# Approximate values from a learned model for materials that may not exist (not simulated directly)

We ran ML-r²SCAN on the Fe-Pd-Zn compound FePd9Zn2 in P4/mmm, No. 123 and found that its luminous transmittance T_lum for a 10 nm thin film is 20.6 %.
We ran ML-r²SCAN on the Mg-Au-Zn compound Mg3AuZn2 in P6/mmm, No. 191 and found that its luminous transmittance T_lum for a 10 nm thin film is 19.8 %.
We ran ML-r²SCAN on Mn2CoLiN (manganese cobalt lithium nitride) in P4/mmm, No. 123 and found that its luminous transmittance T_lum for a 10 nm thin film is 29.7 %.
When Sr2Ca4Sc9Al3Sn12 in C222 is calculated with ML-r²SCAN, the luminous transmittance T_lum for a 10 nm thin film is 25.7 %.
When the La-Ca-Sc compound La2CaSc3 in P4/mmm, No. 123 is calculated with ML-r²SCAN, the luminous transmittance T_lum for a 10 nm thin film is 27.1 %.
We ran ML-r²SCAN on CaPtAgSb2 (calcium platinum silver antimonide) in P2_1/m, No. 11 and found that its luminous transmittance T_lum for a 10 nm thin film is 38.8 %.
When YCr2O6 in P-31m is calculated with ML-r2SCAN+U, the luminous transmittance T_lum for a 10 nm thin film is 82.1 %.
We ran ML-r²SCAN on the Ti-Ta-Co compound Ti5TaCo6 in Cmmm, No. 65 and found that its luminous transmittance T_lum for a 10 nm thin film is 20.6 %.
We ran ML-r²SCAN on Hf2GeN in P6_3/mmc, No. 194 and found that its luminous transmittance T_lum for a 10 nm thin film is 24.2 %.
We ran ML-r²SCAN on LaMg3Mn2Ga4Pd2Au4 in I4/mmm and found that its luminous transmittance T_lum for a 10 nm thin film is 28.3 %.
When the La-Sn compound LaSn2 in Cmcm, No. 63 is calculated with ML-r²SCAN, the luminous transmittance T_lum for a 10 nm thin film is 28.5 %.
We ran ML-r²SCAN on NiPt2Ge3 (nickel platinum germanide) in C2/m, No. 12 and found that its luminous transmittance T_lum for a 10 nm thin film is 26.7 %.
When TiGeTe3 in C2/m, No. 12 is calculated with ML-r2SCAN+rVV10, the luminous transmittance T_lum for a 10 nm thin film is 33.8 %.
We ran ML-r²SCAN on LaNb2Ge2 (lanthanum niobium germanide) in I4/mmm, No. 139 and found that its luminous transmittance T_lum for a 10 nm thin film is 19.6 %.
We ran ML-r²SCAN on the Y-Mg-Rh compound Y5MgRh4 in P4/mmm, No. 123 and found that its luminous transmittance T_lum for a 10 nm thin film is 42.5 %.
We ran ML-r²SCAN on the Ca-Y-Zn compound Ca2YZn2 in P4/mbm, No. 127 and found that its luminous transmittance T_lum for a 10 nm thin film is 39.7 %.
We ran ML-r²SCAN on the Pt-Nb-Sn compound Pt2NbSn in Pmma, No. 51 and found that its luminous transmittance T_lum for a 10 nm thin film is 19.3 %.
When ordered YSe0.5S0.5 in R-3m, No. 166 is calculated with ML-r²SCAN, the luminous transmittance T_lum for a 10 nm thin film is 62.6 %.
When the Y-Au-Sn compound Y2AuSn2 in C2/m, No. 12 is calculated with ML-r²SCAN, the luminous transmittance T_lum for a 10 nm thin film is 25.0 %.
When the Ni-Zn compound Ni3Zn7 in C2/m, No. 12 is calculated with ML-r²SCAN, the luminous transmittance T_lum for a 10 nm thin film is 32.4 %.
When Ag2Zn6Al in C2/c is calculated with ML-r²SCAN, the luminous transmittance T_lum for a 10 nm thin film is 12.5 %.
We ran ML-r²SCAN on Ba2Cu3In2 in C2/m and found that its luminous transmittance T_lum for a 10 nm thin film is 35.9 %.
When the V-In-Co-Ag compound V2InCo12Ag in Immm, No. 71 is calculated with ML-r²SCAN, the luminous transmittance T_lum for a 10 nm thin film is 15.2 %.
When Ta2O (tantalum oxide) in P-3m1, No. 164 is calculated with ML-r²SCAN, the luminous transmittance T_lum for a 10 nm thin film is 23.3 %.
When HfScTiAlCu2Au2 in Amm2, No. 38 is calculated with ML-r²SCAN, the luminous transmittance T_lum for a 10 nm thin film is 26.0 %.
When the Ca-Au-In compound Ca2Au6In in P-3m1, No. 164 is calculated with ML-r²SCAN, the luminous transmittance T_lum for a 10 nm thin film is 31.4 %.
When ScPd8Ge2 (scandium palladium germanide) in Immm, No. 71 is calculated with ML-r²SCAN, the luminous transmittance T_lum for a 10 nm thin film is 21.4 %.
We ran ML-r²SCAN on the Pd-Cu-Zn-Al compound Pd2CuZn2Al in P2_12_12_1, No. 19 and found that its luminous transmittance T_lum for a 10 nm thin film is 42.1 %.
When Ba6NiAl2 in P-62m is calculated with ML-r²SCAN, the luminous transmittance T_lum for a 10 nm thin film is 37.2 %.
When Fe3Ni4Ge3Rh4 in C2/m, No. 12 is calculated with ML-r²SCAN, the luminous transmittance T_lum for a 10 nm thin film is 18.2 %.
When the Y-Ir-Ca compound Y3Ir2Ca3 in Cmcm, No. 63 is calculated with ML-r²SCAN, the luminous transmittance T_lum for a 10 nm thin film is 34.1 %.
When Ca4MoB3O6 in Im-3m, No. 229 is calculated with ML-r²SCAN, the luminous transmittance T_lum for a 10 nm thin film is 80.7 %.